Read every value below as a machine-learned estimate of what the stated method would give, not as a calculation or measurement. Some random noise has been added.

Using estimated HSE06, we find that the association energy (neutral defects, energy released on pairing) for Bi on Si's site next to interstitial Nb in zinc-blende SiGe (F-43m, an ordered alloy) is about 0.26 eV.
Within the estimated HSE06 approximation, the complex binding energy for neutral defects (positive if bound) for Nb on Si's site next to S on Si's site in diamond cubic Si (Fd-3m) takes the value 1.82 eV.
Turning to a substitutional Te dopant adjacent to a substitutional Cd dopant in Ge (germanium), the estimated HSE06 association energy (neutral pair from neutral constituents, energy cost of separating the pair) amounts to about 2.4 eV.
We consider hafnium at an interstitial site added to the vacancy-dopant cluster Bi4V in silicon-I, for which the estimated HSE06 trap binding energy (last interstitial only, all species neutral, positive if trapped) is 0.7 eV.
Based on estimated HSE06, the association energy for neutral pair from neutral constituents (positive if bound) for the arsenic-rhenium pair (As<sub>Si</sub>–Re<sub>Si</sub>) in zinc-blende SiGe (atomically ordered alloy) is estimated at 1.4 eV.
Within the estimated HSE06 approximation, the binding energy for neutral defects (energy released on pairing) for a zirconium–platinum defect pair (Zr_{i}–Pt_{i}) in Si takes the value 1.3 eV.
With estimated HSE06, the binding energy (positive = bound) for neutral pair from neutral constituents for a boron–hafnium defect pair (BGe–HfSi) in zinc-blende SiGe (ordered mixed crystal) is 1.0 eV.
The pair binding energy (neutral pair from neutral constituents, isolated defects minus complex) for Br on Ge's site next to interstitial Ru in diamond-cubic Ge (Fd-3m), according to estimated HSE06, is 2.3 eV.
The interstitial-to-cluster binding energy for an interstitial zinc atom held at the N2V cluster in diamond cubic Si (No. 227) (remark: all defects neutral), according to estimated HSE06, is 3.9 eV.
The estimated HSE06 Eb for neutral pair from neutral constituents (energy released on pairing) for the (Zr(i) + Ta(Ge)) complex in Ge is 1.5 eV.
Turning to Bi on Ge's site next to Na on Ge's site in zinc-blende SiGe (F-43m, an ordered alloy), the estimated HSE06 binding energy Eb (neutral pair from neutral constituents, energy released on pairing) amounts to 2.4 eV.
As for a defect pair of a platinum substitutional on germanium and an indium substitutional on germanium (Pt_Ge–In_Ge) in zinc-blende Si0.5Ge0.5 (No. 216, an ordered alloy), the binding energy E_b (> 0 is attractive) for neutral defects with estimated HSE06 comes out at 0.7 eV.
With exchange and correlation described by estimated HSE06, the pairing energy for neutral defects (positive means attraction) for Cl on Ge's site next to Zr on Ge's site in diamond-cubic Ge (Fd-3m) is 2.5 eV.
Evaluating the capture energy (drop in energy on adding one neutral interstitial to the neutral cluster) for the complex formed when one scandium atom in an interstitial position joins a cluster of one Be substituted next to a vacancy in diamond cubic Si with estimated HSE06 gives about 4.10 eV.
Here the pair binding energy (neutral pair from neutral constituents, positive if bound) for the Cr<sub>i</sub>–Mg<sub>Si</sub> center in diamond cubic elemental silicon (Fd-3m) is given by estimated HSE06 as about 1.90 eV.
[estimated HSE06] The binding energy Eb (neutral pair from neutral constituents, positive if bound) for a pair made of Bi replacing Si and Hf in an interstitial position in zinc-blende Si0.5Ge0.5 (ordered alloy phase) is 0.1 eV.
If you need the capture energy (drop in energy on adding one neutral interstitial to the neutral cluster) for a vacant site bordered by one Be in substitutional positions in diamond-cubic Ge after capturing an interstitial silver atom, estimated HSE06 gives about 3.43 eV.
For an extra titanium atom between lattice sites held at a cluster of two N substituted next to a vacancy in Ge (germanium) (remark: all defects neutral), we find the estimated HSE06 stepwise interstitial binding energy to be 4.3 eV.
